At the ML-HSE06 level, Ag replacing As in GeSi2As3 (C2/m) (remark: further charges may be stable) shows a charge-state transition level (+/0) referenced to the VBM of 0.03 eV.
According to ML-r2SCAN with HSE06 band edges, interstitial H in Mo5Bi14O36 (C2) (remark: further charges may be stable) has a charge-state transition level (+/0) referenced to the VBM of 2.76 eV.
According to ML-r2SCAN with HSE06 band edges, a Nb-on-Ga antisite defect in NbGaO4 (C2/c) (remark: further charges may be stable) has a charge-state transition level (+/0) referenced to the VBM of 4.22 eV.
At the ML-HSE06 level, I on Se's site in AgScP2Se6 (P-31c) (remark: further charges may be stable) shows a charge-state transition level (+/0) referenced to the VBM of 1.15 eV.
According to ML-HSE06, Br replacing S in GaS (R3m) (remark: further charges may be stable) has a charge-state transition level (+/0) referenced to the VBM of 1.76 eV.
At the ML-HSE06 level, V on Cu's site in CuBiZrS3 (Cmcm) (remark: further charges may be stable) shows a charge-state transition level (+/0) referenced to the VBM of 0.81 eV.
At the ML-r2SCAN with HSE06 band edges level, Se replacing As in In2AlAs3 (I4/mmm) (remark: further charges may be stable) shows a charge-state transition level (+/0) referenced to the VBM of 0.57 eV.
According to ML-HSE06, Si replacing B in Sr2BN2F (Pnma) (remark: further charges may be stable) has a charge-state transition level (+/0) referenced to the VBM of 1.28 eV.